Q: What does ML-DFT (r2SCAN) give for the (112) tetragonal CsNaNbO$_5$Pr surface in No. 129 (remark: 4f levels left out)?
A: The valence band maximum below the vacuum level is 4.64 eV.

Q: What does ML-r²SCAN+rVV10 give for the (001) orthorhombic Cs$_2$O$_3$Zr surface in No. 62?
A: The valence band maximum below the vacuum level is 3.65 eV.

Q: What does ML-r²SCAN+rVV10 give for the (100) surface of Ag2HgSiO2S2 in C2?
A: The valence band maximum below the vacuum level is 5.47 eV.

Q: What does ML-DFT (r2SCAN) give for the (213) tetragonal CaGd$_2$O$_6$ surface in No. 136?
A: The valence band maximum below the vacuum level is 5.01 eV.

Task: estimate the ML-DFT (r2SCAN) result for the (130) orthorhombic Ca$_9$P$_2$Se$_6$ surface in No. 63.
Answer: valence band maximum below the vacuum level 3.83 eV

Task: estimate the ML-r²SCAN+U result for the (100) monoclinic O$_3$W surface in No. 14.
Answer: valence band maximum below the vacuum level 8.27 eV

Task: estimate the ML-r²SCAN+rVV10 result for the (111) surface of NaHoCl₄ in P-1 (remark: 4f levels left out).
Answer: valence band maximum below the vacuum level 7.85 eV

Task: estimate the ML-r²SCAN+rVV10 result for the (01$\bar{1}$8) rhombohedral La$_2$Mg$_2$Te$_5$ surface in No. 166.
Answer: valence band maximum below the vacuum level 5.07 eV

Task: estimate the ML-r²SCAN+rVV10 result for the (110) surface of Pb2CdTeO6 in C2/c.
Answer: valence band maximum below the vacuum level 5.69 eV

Q: What does ML-r²SCAN+rVV10 give for the (10$\bar{1}$0) hexagonal BaO$_6$Sc$_2$Se surface in No. 194?
A: The valence band maximum below the vacuum level is 4.96 eV.

Q: What does ML-DFT (r2SCAN) give for the (010) surface of BaAsBiInO6 in Pc?
A: The valence band maximum below the vacuum level is 5.11 eV.

Q: What does ML-DFT (r2SCAN) give for the (213) surface of Na2GdYO4 in I-4m2?
A: The valence band maximum below the vacuum level is 4.25 eV.